Estimated by a model fitted to DFT

Q: What does estimated r²SCAN+rVV10 give for cubic Co₂FeAl(111) on an orthorhombic PdSi(101) substrate?
A: The work of separation is 4.1 J/m².

Task: estimate the estimated r²SCAN+rVV10 result for rhombohedral Ba₃P₂O₈(0001) on a hexagonal AgCoO₂(0001) substrate.
Answer: work of separation 1.1 J/m²

Task: estimate the estimated r²SCAN+rVV10 result for R-3m Ca2PI(0001) on P41212 SiO2(101).
Answer: work of separation 1.3 J/m²

Q: What does estimated r²SCAN+rVV10 give for cubic Na₃OCl(110) on a cubic Ca₂Ta₂O₇(110) substrate?
A: The work of separation is 1 J/m².

Q: What does estimated r²SCAN+rVV10 give for hexagonal Ti₃Al(0001) on a tetragonal Ta₂Ni(110) substrate?
A: The work of separation is 5 J/m².

Q: What does estimated r²SCAN+rVV10 give for rhombohedral PtCoO₂(011̄2) on a tetragonal Mo₃B₂(201) substrate?
A: The work of separation is 3.4 J/m².

Task: estimate the estimated r²SCAN+rVV10 result for tetragonal Mo₂N(001) on a trigonal MgCl₂(0001) substrate (remark: this method failed a lab check: work of separation).
Answer: work of separation 0.5 J/m²

Q: What does estimated r²SCAN+rVV10 give for I-42d MgSiAs2(110) on R-3 TiNb3O6(10-11)?
A: The work of separation is 1.1 J/m².

Q: What does estimated r²SCAN+rVV10 give for Pm-3m MgPd(111) on R-3m RbTmS2(10-14) (remark: this method failed a lab check: work of separation)?
A: The work of separation is 1.1 J/m².

Task: estimate the estimated r²SCAN+rVV10 result for P63/mmc Os(0001) on Pm-3m TbMg(100).
Answer: work of separation 3.7 J/m²

Task: estimate the estimated r²SCAN+rVV10 result for tetragonal MgSb₂O₆(001) on a TiO₂(100) [P4₂/mnm] substrate.
Answer: work of separation 1 J/m²

Q: What does estimated r²SCAN+rVV10 give for cubic Si(111) on a hexagonal TlInS₂(0001) substrate?
A: The work of separation is 0.8 J/m².

Task: estimate the estimated r²SCAN+rVV10 result for Pb(111) on a Sn-terminated CaSnO₃(010) substrate (remark: this method failed a lab check: a work of adhesion's change between two substrates).
Answer: work of separation 0.8 J/m²

Task: estimate the estimated r²SCAN+rVV10 result for Al(001) on Co-ended CoSi(111) (FeSi structure) (remark: this method has passed no lab check, and failed one on pairs that react).
Answer: work of separation 2.7 J/m²

Task: estimate the estimated r²SCAN+rVV10 result for hexagonal Ti₂AlC(0001) on a cubic Cu₃NbS₄(110) substrate (remark: this method failed a lab check: work of separation).
Answer: work of separation 2.6 J/m²

Task: estimate the estimated r²SCAN+rVV10 result for hexagonal Mg(0001) on an orthorhombic KO(111) substrate (remark: this method failed a lab check: work of separation).
Answer: work of separation 0.3 J/m²

Q: What does estimated r²SCAN+rVV10 give for P63mc CuI(10-10) on P63/mmc SrIn2P2(0001)?
A: The work of separation is 0.8 J/m².

Task: estimate the estimated r²SCAN+rVV10 result for tetragonal Zr₂Ni(101) on a rhombohedral KLaO₂(101̄4) substrate (remark: this method failed a lab check: work of separation).
Answer: work of separation 1.2 J/m²

Task: estimate the estimated r²SCAN+rVV10 result for GaSe(0001) [P6̄m2] on an orthorhombic RbO(011) substrate.
Answer: work of separation 0.2 J/m²

Task: estimate the estimated r²SCAN+rVV10 result for tetragonal ZrO₂(101) on a cubic Ar(100) substrate.
Answer: work of separation 0.2 J/m²

Q: What does estimated r²SCAN+rVV10 give for tetragonal MgH₂(101) on a trigonal CaCd₂P₂(101̄1) substrate?
A: The work of separation is 0.6 J/m².

Task: estimate the estimated r²SCAN+rVV10 result for TiAl(101) on a Ni₂B(101) substrate (remark: this method has passed no lab check, and failed one on pairs that react).
Answer: work of separation 4.5 J/m²

Q: What does estimated r²SCAN+rVV10 give for cubic SrPd₂(100) on a trigonal SiTe₂(011̄1) substrate?
A: The work of separation is 1.9 J/m².

Q: What does estimated r²SCAN+rVV10 give for cubic Ba₃SnO(111) on a trigonal CaCd₂P₂(0001) substrate (remark: this method failed a lab check: work of separation)?
A: The work of separation is 1.4 J/m².